compound, symmetry, system, method, result
(100)-oriented monoclinic SrZrSi₂O₇ surface, P2₁/c, from the bulk band edges, ML-r²SCAN, ionization energy 7.5 eV
tetragonal SrTh₃RuS₃, P4/mmm, -, ML-r²SCAN, B0 88 GPa